Machine-learning estimates, not calculations

[ML-r²SCAN+rVV10] hexagonal Si3N4 (10-10)/orthorhombic Sr3As4 (010) interface: ideal work of separation (W_sep) = 1.73 J/m^2
[ML-r²SCAN+rVV10] cubic TmMg (110)/monoclinic CuAl (10-1) interface: ideal work of separation (W_sep) = 2.69 J/m^2
[ML-r²SCAN+rVV10] cubic antiperovskite Ca3PN (110)/monoclinic MgWO4 (010) interface: ideal work of separation (W_sep) = 0.74 J/m^2
[ML-r²SCAN+rVV10] Fm-3m ThP(100) on P-6m2 WC(10-10): ideal work of separation (W_sep) = 2.59 J/m^2
[ML-r²SCAN+rVV10] monoclinic Pd7Se2 (10-1)/full-Heusler Co2FeSi (100) interface: ideal work of separation (W_sep) = 3.56 J/m^2
[ML-r²SCAN+rVV10] cubic PtSn2 (110)/tetragonal Sr3Ti2O7 (001) interface (remark: this method failed a lab check: work of separation): ideal work of separation (W_sep) = 0.67 J/m^2
[ML-r²SCAN+rVV10] AlB2-type ThNi2 (10-10)/B2 LiTl (100) interface: ideal work of separation (W_sep) = 2.22 J/m^2
[ML-r²SCAN+rVV10] interface between TiAl (101) and IrO2 (101) (remark: this method has passed no lab check, and failed one on pairs that react): separation work = 5.21 J/m^2
[ML-r²SCAN+rVV10] interface between Cu3Au (111) and B-terminated ScB2 (0001) (remark: this method has passed no lab check, and failed one on pairs that react): separation work = 3.83 J/m^2
[ML-r²SCAN+rVV10] cubic NaF (100)/matlockite-type BaHBr (001) interface: ideal work of separation (W_sep) = 0.25 J/m^2
[ML-r²SCAN+rVV10] rhombohedral IrF3 (0001)/orthorhombic ScAlN2 (010) [wurtzite (10-10)] interface: ideal work of separation (W_sep) = 3.06 J/m^2
[ML-r²SCAN+rVV10] P63/mmc Cr2AlC(0001) on P-3m1 TiTe2(0001): ideal work of separation (W_sep) = 2.08 J/m^2
[ML-r²SCAN+rVV10] Sc(0001) on NbO(110) (niobium monoxide structure) (remark: this method has passed no lab check, and failed one on pairs that react): separation work = 3.84 J/m^2
[ML-r²SCAN+rVV10] Pm-3m Ni3Si(110) on P6222 TaGe2(10-10): ideal work of separation (W_sep) = 4.36 J/m^2
[ML-r²SCAN+rVV10] Fe2P-type Pd2Si (0001)/orthorhombic TiSi (001) interface: ideal work of separation (W_sep) = 3.05 J/m^2
[ML-r²SCAN+rVV10] P-421c Pd4S(110) on P63/mmc V2AlC(0001): ideal work of separation (W_sep) = 4.94 J/m^2
[ML-r²SCAN+rVV10] tetragonal La2O2Te (103)/cubic CdS (110) interface: ideal work of separation (W_sep) = 0.68 J/m^2
[ML-r²SCAN+rVV10] cubic PtSn2 (111)/tetragonal MgF2 (100) interface (remark: this method failed a lab check: work of separation): ideal work of separation (W_sep) = 0.26 J/m^2
[ML-r²SCAN+rVV10] body-centered cubic K (111)/hexagonal Ta2GaC (0001) interface: ideal work of separation (W_sep) = 1.06 J/m^2
[ML-r²SCAN+rVV10] tetragonal FePt (001)/stannite-type Cu2CdGeTe4 (001) interface (remark: this method failed a lab check: work of separation): ideal work of separation (W_sep) = 2.5 J/m^2
[ML-r²SCAN+rVV10] cubic RhSi (100)/cubic TiRu (100) interface: ideal work of separation (W_sep) = 4.27 J/m^2
[ML-r²SCAN+rVV10] fcc Cu (100)/cubic CeO2 (111) interface (remark: this method failed a lab check: work of separation): ideal work of separation (W_sep) = 1.39 J/m^2
[ML-r²SCAN+rVV10] trigonal Sc2C (0001)/trigonal IrGe4 (10-11) interface: ideal work of separation (W_sep) = 2.9 J/m^2
[ML-r²SCAN+rVV10] P-3m1 Sb2Te(0001) on Im-3m Cr(100): ideal work of separation (W_sep) = 1.82 J/m^2
[ML-r²SCAN+rVV10] orthorhombic Zn2SnO4 (100) [spinel (110)]/trigonal Te (10-10) interface: ideal work of separation (W_sep) = 0.71 J/m^2
[ML-r²SCAN+rVV10] hexagonal AlB2 (0001)/TiSi2 (111) [Fddd] interface: ideal work of separation (W_sep) = 1.91 J/m^2
[ML-r²SCAN+rVV10] β-Mn-type Mo3Al2C (100)/tetragonal Sn (100) interface: ideal work of separation (W_sep) = 2.35 J/m^2
[ML-r²SCAN+rVV10] Pm-3m Sr3SnO(100) on Fm-3m Co(111): ideal work of separation (W_sep) = 1.98 J/m^2
[ML-r²SCAN+rVV10] CrSi2-type NbGe2 (0001)/cubic ZrRu (100) interface: ideal work of separation (W_sep) = 4.22 J/m^2
[ML-r²SCAN+rVV10] hexagonal Mo2GaC (0001)/tetragonal WSi2 (110) interface: ideal work of separation (W_sep) = 5.15 J/m^2
[ML-r²SCAN+rVV10] hexagonal Cr2AlC (0001)/tetragonal Ga2AsP (100) [zincblende (110)] interface (remark: this method failed a lab check: work of separation): ideal work of separation (W_sep) = 3.09 J/m^2
[ML-r²SCAN+rVV10] pyrite-type PdSb2 (111)/orthorhombic SrSi6N8 (010) interface (remark: this method failed a lab check: work of separation): ideal work of separation (W_sep) = 1.64 J/m^2